Properties predicted by machine learning for materials that may not exist

1. Ge (germanium) [I41/amd], Al at infinite dilution: ML-r²SCAN impurity solution energy relative to its pure element 0.1 eV
2. Ag6 Ge1 O8 Se1 [I41/amd], (Ag_Ge + Ge_Ag) defect complex, charge: 0: ML-r²SCAN energy required to interchange two atoms on nearby lattice sites 4.7 eV
3. Ca16 Hg1 O48 Ti15 [P-1]: ML-r²SCAN clamped-ion dielectric permittivity ε(∞) 6.2
4. In1 Os3 Sc4(113) surface [P4/mmm]: ML-BEEF-vdW, on RPBE's structures ΔE_ads of H* (DFT, BEEF-vdW) -1.1 eV
5. Rh2GaAl [Fm-3m], (211) surface: ML-r²SCAN work function 4.6 eV
6. As3 S6 Tb1 [P21/m]: ML-r²SCAN+rVV10 (remark: 4f levels left out) estimated electronic band gap 0.9 eV
7. ordered MgSe0.5S0.5 [Cc]: ML-r²SCAN mean linear CTE at room temperature 6 ppm/K
8. Ba2 Cu1 Pt2 Zn3 [P6/mmm]: ML-r²SCAN estimated electronic band gap 0.0 eV
9. In1 N1 O4 [Pnma]: ML-HSE static dielectric constant κ 9
10. ordered In0.75Al0.25Sb [I-42m], In interstitial: ML-r²SCAN+rVV10 with HSE06 band edges (remark: further charges may be stable) (1+/0) thermodynamic transition level above the valence band edge 0.8 eV
11. Al1 Cs3 Ni6 Sn5 [Imm2]: ML-r²SCAN bulk modulus B 26 GPa
12. O7 Sr3 Ti2 [I4/mmm], F substitutional on O: an ML model of the study of a defect (r²SCAN, against HSE06's band edges) (remark: further charges may be stable) energy of formation of the defect with the Fermi energy at the gap centre, in the growth limit that favours it -2.0 eV
13. Mg3ZnGe2Se8 [Pnn2]: ML-r²SCAN isotope-pure κph at room temperature, averaged over directions (BTE, r2SCAN) 3.1 W/(m K)
14. Ba4 P2 Te1 [I-42d]: ML-r²SCAN+rVV10 shear modulus μ 20 GPa
15. Sr2Li2SiSe3 [I-4]: ML-DD-RSH-CAM with spin-orbit coupling estimated electronic band gap 2.1 eV
16. Fm-3m PbS(100) on C2/c Nb2O5(001): ML-r²SCAN+rVV10 (remark: this method failed a lab check) ideal work of separation 0.5 J m-2
17. Li2 Na2 O4 Tc1 [C2/m]: ML-r²SCAN shear modulus μ 48 GPa
18. Fe1 O1 Rh1 Ti2 [P6/mmm]: ML-r²SCAN plasma frequency 2.9 eV
19. AgBr (silver bromide) [P42/ncm], T/K = 300: ML-r²SCAN+rVV10 lattice thermal conductivity without isotope scattering 0.4 W/(m K)
20. TiN/amorphous HfO2 interface: ML-r²SCAN (remark: a learned potential made the glass; this method failed a lab check) effective work function (EWF) 3.6 eV
21. Al2 Cd2 S2 Se3 [P-3m1]: ML-r²SCAN and r²SCAN+rVV10 clamped-ion dielectric permittivity ε(∞) 5.9
22. Ca1 I5 Li1 [Pnma]: ML-HSEsol (remark: without LO-TO splitting) maximum zone-center phonon frequency (no LO-TO splitting) 265 cm⁻¹
23. Au1 F7 Sn1 Sr1(012) surface [Pc]: ML-r²SCAN surface energy σ 0.3 J m-2
24. Ba0.5Pb0.5Hf0.75Ge0.25O3/K0.5Ag0.5Nb0.75Sb0.25O3, pseudomorphic on KTa0.75Nb0.25O3(001): an ML model of a dielectric-dependent hybrid + spin-orbit coupling (remark: this method failed a lab check) valence band offset ΔEv (positive if lower in K0.5Ag0.5Nb0.75Sb0.25O3) 0.5 eV